ML estimates for materials that may not exist (not calculations)

Co4FeY (F-43m, No. 216) by ML-r2SCAN => plasma energy ħω_p 3.89 eV
CaGa6Ru9Ti4Zr (Cmcm, No. 63) by ML-r2SCAN => plasma energy ħω_p 2.35 eV
Ag8Au3Co2Ge3 (C2, No. 5) by ML-r2SCAN => plasma energy ħω_p 3.52 eV
Pt5BeSi2 (P4/nmm) by ML-r2SCAN => plasma energy ħω_p 3.99 eV
Sr3Ag8TiNb3O13 (P-1) by ML-r²SCAN+rVV10, from the Fermi surface => average plasma frequency ωp 3.11 eV
Au3Ba2Cd15Ni4 (Cmcm, No. 63) by ML-r2SCAN => plasma energy ħω_p 3.44 eV
Au5GeIn (P4/mmm, No. 123) by ML-r2SCAN => plasma energy ħω_p 7.37 eV
AlBa2N (P2_1/m, No. 11) by ML-r2SCAN => plasma energy ħω_p 1.87 eV
Mo3Nb2Ti (Cmmm, No. 65) by ML-r2SCAN => plasma energy ħω_p 7.25 eV
ScRhSn (P63/mmc) by ML-r2SCAN => plasma energy ħω_p 4.85 eV
BaGa2La2 (Pbam, No. 55) by ML-r2SCAN => plasma energy ħω_p 1.64 eV
Ba4O19Tc6 (I23, No. 197) by ML-r2SCAN => plasma energy ħω_p 0.92 eV
PdSi2 (P6/mmm) by ML-r²SCAN, from the Fermi surface => average plasma frequency ωp 7.35 eV
Ag3In8Y3 (R-3m, No. 166) by ML-r2SCAN => plasma energy ħω_p 3.27 eV
AgIn2Mo (P4/mmm, No. 123) by ML-r2SCAN => plasma energy ħω_p 4.29 eV
GaIr3Sr3 (C2/m, No. 12) by ML-r2SCAN => plasma energy ħω_p 2.30 eV
Ag2Te9Pt4 (Ia-3d) by an ML model of the bands' velocities (r²SCAN, with PBEsol's spin-orbit correction) => unscreened plasma frequency ωp from the r²SCAN functional 2.07 eV
Mg4Bi (I4/m) by ML-r²SCAN, from the Fermi surface => average plasma frequency ωp 6.11 eV
GeLaMg2 (P4/mmm, No. 123) by ML-r2SCAN => plasma energy ħω_p 4.64 eV
MnNbPd6Rh6W2 (P-6m2, No. 187) by ML-r2SCAN => plasma energy ħω_p 3.30 eV
Co3VY (C2, No. 5) by ML-r2SCAN => plasma energy ħω_p 2.01 eV
Ga3La2N3Si2V3 (P4/nmm, No. 129) by ML-r2SCAN => plasma energy ħω_p 2.67 eV
La2Mg7 (R-3m, No. 166) by ML-r2SCAN => plasma energy ħω_p 2.64 eV
LaS9Sc2Sn3Te3 (P4/mmm, No. 123) by ML-r2SCAN => plasma energy ħω_p 2.87 eV